Properties predicted by machine learning for possibly hypothetical materials

With ML-r²SCAN+rVV10 with HSE06 band edges, we obtain for I41/a CaMoO4(001) on Cmc21 K2S3(110) a valence offset (film less substrate) of -3.4 eV.
With ML-r²SCAN+rVV10 with HSE06 band edges, we obtain for the rhombohedral BaTiO3(11-20)/GaGeTe(0001) interface a valence offset (film less substrate) of -2.4 eV.
With ML-r²SCAN+rVV10 with HSE06 band edges, we obtain for R-3m RbLuO2(10-14) on I-42d CuInS2(101) a valence offset (film less substrate) of -0.6 eV.
Calculations on the SnS(100)/MgTi2O5(001) interface with ML-r²SCAN+rVV10 with HSE06 band edges yield a valence offset (film less substrate) of 2.6 eV.
Calculations on the SrCl2(111)/P(010) interface with ML-r²SCAN+rVV10 with HSE06 band edges yield a valence offset (film less substrate) of -3.5 eV.
With ML-r²SCAN+rVV10 with HSE06 band edges, we obtain for the Ca3WO6(10-1)/SmSI(0001) interface (remark: 4f levels left out) a valence offset (film less substrate) of -0.6 eV.
With ML-r²SCAN+rVV10 with HSE06 band edges, we obtain for the ZrS2(0001)/InP(110) interface a valence offset (film less substrate) of -1.0 eV.
With ML-r²SCAN+rVV10 with HSE06 band edges, we obtain for the PbF4(001)/PbBr2(100) interface a valence offset (film less substrate) of -3.3 eV.